Machine-learning estimates, not calculations

1. α-Al$_{2}$O$_{3}$ (R$\bar{3}$c), vacancy-niobium pair (VO–NbAl): surrogate hybrid DFT (HSE06) (remark: shallow levels aren't counted) transition level above valence band (+2/+1) 3.57 eV
2. bixbyite In$_{2}$O$_{3}$, sodium-beryllium pair (NaIn–BeIn): ML-hybrid DFT (HSE06) (remark: shallow levels aren't counted) transition level above valence band (-1/-2) 1.84 eV
3. beta-N$_{4}$Si$_{3}$ (P6$_{3}$/m), carbon-beryllium pair (C$_{i}$–Be$_{Si}$): ML-estimated hybrid DFT (HSE06) (remark: shallow levels aren't counted) transition level above valence band (+1/0) 0.94 eV
4. sinoite (N$_{2}$OSi$_{2}$), yttrium-gallium pair (YSi–GaSi): estimated hybrid DFT (HSE06) (remark: shallow levels aren't counted) transition level above valence band (+1/0) 0.41 eV
5. wurtzite GaN (P6$_{3}$mc), vacancy-vacancy pair (VN–VN): surrogate hybrid DFT (HSE06) (remark: shallow levels aren't counted) transition level above valence band (+1/0) 2.48 eV
6. zinc-blende GaP (F-43m), Te on P's site next to Zr on Ga's site: ML-predicted hybrid DFT (HSE06) (remark: shallow levels aren't counted) transition level above valence band (+1/0) 1.59 eV
7. wurtzite OZn, indium-carbon pair (InZn–CO): ML-estimated hybrid DFT (HSE06) (remark: shallow levels aren't counted) transition level above valence band (+1/0) 1.28 eV
8. ZB AsGa, lanthanum-barium pair (LaGa–BaGa): estimated hybrid DFT (HSE06) (remark: shallow levels aren't counted) transition level above valence band (+1/0) 0.31 eV
9. ferroelectric orthorhombic HfO$_{2}$, cobalt-lanthanum pair (Co$_{i}$–La$_{Hf}$): surrogate hybrid DFT (HSE06) (remark: shallow levels aren't counted) transition level above valence band (-3/-4) 5.96 eV
10. InGaZnO₄ (IGZO) (No. 10), complex of B replacing Zn and Re replacing Zn, compositionally ordered alloy: ML-predicted hybrid DFT (HSE06) (remark: shallow levels aren't counted) transition level above valence band (+5/+4) 0.8 eV
11. ZrSiO4 (I41/amd), Mo on Zr's site next to Y on Zr's site: ML-predicted hybrid DFT (HSE06) (remark: shallow levels aren't counted) transition level above valence band (+1/0) 2.93 eV
12. β-Ga$_{2}$O$_{3}$, phosphorus-arsenic pair (PO–AsGa): ML-estimated hybrid DFT (HSE06) (remark: shallow levels aren't counted) transition level above valence band (+5/+3) 1.3 eV